According to ML-r2SCAN, Ni₀.₃₅Co₀.₂₈Ta₀.₂₆B₀.₁₁ amorphous alloy (remark: a learned potential made the glass; the modulus is about 15% above a fully relaxed glass's) has a tensile modulus of 162 GPa.